# Properties predicted by machine learning for possibly hypothetical materials (not first-principles results)

Calculations on Y$_2$Sc$_3$BO$_9$ in #4 with ML-DD-RSH-CAM yield a predicted band gap E$_g$ of 7.28 eV.
With ML-DFT-HSE06, we obtain for potassium indium oxide (K$_3$InO$_3$) in #12 a predicted band gap E$_g$ of 3.43 eV.
With ML-evGW0, we obtain for Si$_2$Ag$_2$Hg$_2$S$_7$ in #2 a predicted band gap E$_g$ of 2.47 eV.
With ML-DFT-HSE06, we obtain for LaSc3O6 in P63/mmc a predicted band gap E$_g$ of 4.49 eV.
Calculations on Na$_2$Cu$_5$Ge$_4$O$_{14}$ in #2 with ML-DFT-HSE06 yield a predicted band gap E$_g$ of 3.75 eV.
With ML-DFT-HSE06, we obtain for K$_2$MgWO$_2$(VO$_4$)$_2$ in #140 a predicted band gap E$_g$ of 4.50 eV.
With ML-DFT-HSE06, we obtain for magnesium beryllium oxide (Mg$_2$BeO$_3$) in #31 a predicted band gap E$_g$ of 5.83 eV.
Calculations on Ca3LiNbO7 in Cm with ML-DFT-HSE06 yield a predicted band gap E$_g$ of 4.33 eV.
With ML-DFT-HSE06, we obtain for zinc beryllium oxide (ZnBe$_{15}$O$_{16}$) in #160 a predicted band gap E$_g$ of 7.32 eV.
With ML-HSE06+D3, we obtain for Ac$_4$Te$_4$SeS in #166 a predicted band gap E$_g$ of 1.78 eV.
Calculations on Yb$_2$MgBi$_2$CO$_9$ in #9 with ML-DFT-HSE06 yield a predicted band gap E$_g$ of 3.73 eV.
With ML-DFT-HSE06, we obtain for strontium magnesium vanadium oxide (Sr$_3$MgV$_2$O$_9$) in #164 a predicted band gap E$_g$ of 2.52 eV.
Calculations on Cs3LaBi2O6 in P-3m1 with ML-DFT-HSE06 yield a predicted band gap E$_g$ of 4.03 eV.
With ML-DFT-HSE06, we obtain for Cs$_3$AsF$_7$ in #55 a predicted band gap E$_g$ of 2.03 eV.
Calculations on Na$_4$HfSnH$_{12}$O$_{12}$ in #164 with ML-DFT-HSE06 yield a predicted band gap E$_g$ of 5.42 eV.
Calculations on strontium silver selenide (SrAg$_2$Se$_2$) in #166 with ML-DFT-HSE06 yield a predicted band gap E$_g$ of 1.37 eV.